- Fe (110)/O-terminated delafossite-structured PtCoO<sub>2</sub> (0001) interface: ML-r2SCAN+rVV10 (remark: this method failed a lab check) separation work 4.09 J/m2
- K (110)/fluorite-structured CdF<sub>2</sub> (111) interface: ML-r2SCAN+rVV10 (remark: this method failed a lab check) separation work 0.95 J/m2
- Mg (0001)/orthorhombic perovskite-structured NaTaO<sub>3</sub> (120) interface: ML-r2SCAN+rVV10 (remark: this method failed a lab check) separation work 0.75 J/m2
- Pd (111)/MnP-structured NiGe (210) interface: ML-r2SCAN+rVV10 (remark: this method failed a lab check) separation work 3.21 J/m2
- Nb (110)/Al-terminated γ-LiAlO2-structured LiAlO<sub>2</sub> (101) interface: ML-r2SCAN+rVV10 (remark: this method failed a lab check) separation work 2.15 J/m2
- Ru (0001)/Ta-terminated 211 MAX-structured Ta<sub>2</sub>AlC (0001) interface: ML-r2SCAN+rVV10 (remark: this method failed a lab check) separation work 6.12 J/m2
- Pd(111) on SrO-ended SrTiO3(001) (cubic perovskite structure): ML-r2SCAN+rVV10 (remark: this method failed a lab check) separation work 1.05 J/m2
- Rh (001)/Al<sub>2</sub>O<sub>3</sub> (0001) (corundum type) interface: ML-r2SCAN+rVV10 (remark: this method failed a lab check) separation work 1.54 J/m2